1. triclinic MgAl2GeP4 (space group P-1): ML-r2SCAN meta-GGA shear modulus 41 GPa
2. triclinic Ti8Al4In6CoGe2Ru3 (space group P1): ML-r2SCAN meta-GGA shear modulus 59 GPa